Within ML-r²SCAN, Cd2 O1 P2 Sr2 (space group I4/mmm) (at 300 K) is found to have a thermal diffusivity due to phonons of 1.73 mm²/s.
Within ML-r²SCAN, lanthanum yttrium gold oxide (La3Y3Au2O12) (space group P-1) (at 300 K) is found to have a thermal diffusivity due to phonons of 2.58 mm²/s.
Within ML-r²SCAN, Al1 Ca3 F1 O4 (space group I4/mcm) (at 300 K) is found to have a thermal diffusivity due to phonons of 0.89 mm²/s.
Within ML-r²SCAN, intermetallic Nb2RuPtBi2 (space group I-42d) (at 300 K) is found to have a thermal diffusivity due to phonons of 4.6 mm²/s.
Hf1 In2 O8 Te1 (space group Cmmm) (at 300 K) was studied in ML-r2SCAN+U, where its thermal diffusivity due to phonons equals 7.3 mm²/s.
Within ML-r²SCAN, cerium cadmium indium telluride (Ce3CdInTe7) (space group P63) (at 300 K) is found to have a thermal diffusivity due to phonons of 0.53 mm²/s.
Ag6 Ge1 Mo1 S8 (space group P63mc) (at 300 K) was studied in ML-r²SCAN, where its thermal diffusivity due to phonons equals 0.369 mm²/s.
rubidium yttrium telluride (RbYTe2) (space group R-3m) (at 300 K) was studied in ML-r2SCAN+rVV10, where its thermal diffusivity due to phonons equals 2.68 mm²/s.
lanthanum aluminum telluride (LaAlTe2) (space group Pm) (at 300 K) was studied in ML-r2SCAN+rVV10, where its thermal diffusivity due to phonons equals 3.66 mm²/s.
Gd2Sr(SO4)2(TeO3)2 (space group P-1) (at 300 K) was studied in ML-r²SCAN, where its thermal diffusivity due to phonons equals 0.57 mm²/s.
Ag1 Hf2 O8 Te1 (space group Cmmm) (at 300 K) was studied in ML-r²SCAN, where its thermal diffusivity due to phonons equals 5.1 mm²/s.
Bi2 Cl2 F1 I3 (space group Immm) (at 300 K) was studied in ML-r2SCAN+rVV10, where its thermal diffusivity due to phonons equals 0.78 mm²/s.
Ag1 Ni1 O4 P1 (space group I-4) (at 300 K) was studied in ML-r²SCAN, where its thermal diffusivity due to phonons equals 0.91 mm²/s.
Ba3 F26 Tc3 Ti2 Zn3 (space group C2) (at 300 K) was studied in ML-r²SCAN, where its thermal diffusivity due to phonons equals 0.44 mm²/s.
Within ML-r²SCAN, ordered Sr0.5Ca0.5O (space group P3121) (at 300 K) is found to have a thermal diffusivity due to phonons of 1.73 mm²/s.
terbium indium oxide (Tb3InO6) (space group R-3) (at 300 K) was studied in ML-r²SCAN, where its thermal diffusivity due to phonons equals 5.1 mm²/s.